Machine-learning estimates, not calculations

With ML-predicted HSE06, we obtain for a nearest-neighbor pair of a carbon atom at an interstitial site and phosphorus at an indium site in bixbyite In2O3 (Ia-3) (remark: shallow levels aren't counted) a +2/+1 thermodynamic level below the CBM of 0.34 eV.
Calculations on the Ca_Al-Cu_Al pair in theta-Al2O3 (C2/m) with ML-predicted HSE06 (remark: shallow levels aren't counted) yield a transition level above valence band (+1/0) of 0.51 eV.
With ML-estimated r2SCAN, we obtain for interstitially diffusing Au with charge +1 in HfO2 (monoclinic) a hopping barrier for long-range diffusion of 2.51 eV.
Calculations on Sr substituting for Hf beside Re at a Hf site in HfZrO4 (Pc) (an ordered alloy) with ML-estimated HSE06 (remark: shallow levels aren't counted) yield a location of ε(-1/-2) above the valence band edge of 4.04 eV.